Surrogate-model predictions

Formula	Theory	Remark	Work of separation [J/m^2]
P4/mmm Sr2Nb5O9(001) on P63/mcm Y5Si3(10-10)	ML-r²SCAN+rVV10	-	2.24
P3121 Se(10-10) on Cc Ga2Se3(010)	ML-r²SCAN+rVV10	-	0.29
Pd₇Se₂(001) grown on RbLaO₂(10-14)	ML-r²SCAN+rVV10	this method failed a lab check: work of separation	1.11
P-3m1 CaMg2Sb2(0001) on P-3m1 ZrS2(0001)	ML-r²SCAN+rVV10	-	0.48
tetragonal PbTiO₃(100) grown on CaO(100)	ML-r²SCAN+rVV10	-	1.08
PdTe(10-10) grown on SiC(100) [F-43m]	ML-r²SCAN+rVV10	this method failed a lab check: work of separation	2.96
I4/mmm WSi2(101) on I41md NbP(001)	ML-r²SCAN+rVV10	-	4.2
Fm-3m ZrN(100) on Pnma IrSi(010)	ML-r²SCAN+rVV10	-	2.58
P6/mmm HfB2(0001) on Cmcm TaB(111)	ML-r²SCAN+rVV10	-	5.7
NbRu(111) grown on KMgH₃(110)	ML-r²SCAN+rVV10	this method failed a lab check: work of separation	2.19
W₂B(211) grown on WN(10-10)	ML-r²SCAN+rVV10	-	2.96
LaCuOS(102) grown on cubic PbTiO₃(100)	ML-r²SCAN+rVV10	-	1.5